Predictions of a model fitted to DFT for real and hypothetical materials

ML-r²SCAN gives ordered K2Ba1.5Sr1.5Br8 (space group P4/n) a hole mass of 6.4 m0.
ML-r²SCAN predicts that CaAl2Si2O8 (space group P-3) has a hole mass of 8.5 m0.
ML-r2SCAN+U, without spin-orbit coupling, averaged at 300 K, over all directions predicts that Na2MgSiO4 (space group Pna21) has a mean hole effective mass mh* of 10.8 m0.
ML-r2SCAN+rVV10 predicts that CsNaZnGeP4 (space group I-4) has a hole mass of 1.19 m0.
ML-r2SCAN+rVV10 gives MgHg2Se3 (space group Imm2) a hole mass of 0.69 m0.
ML-r2SCAN+U gives Sr3Co2RhO9 (space group C2) a hole mass of 3.5 m0.
ML-r2SCAN+U+rVV10 gives CsRbCoCl4 (space group P21/m) a hole mass of 9.5 m0.
ML-r2SCAN+rVV10 gives SrLi8Ca7Sb8 (space group I41md) a hole mass of 0.36 m0.
ML-r2SCAN+rVV10 gives ZnGa(CN2)N (space group P-421m) a hole mass of 1.57 m0.
ML-r²SCAN gives LiAg(AsF4)2 (space group C2/m) a hole mass of 7.4 m0.
ML-r²SCAN predicts that In2VO4(PO4) (space group Amm2) has a hole mass of 3.3 m0.
ML-r2SCAN+rVV10 predicts that Li2HPO3·H2O (space group P21/c) has a hole mass of 10.6 m0.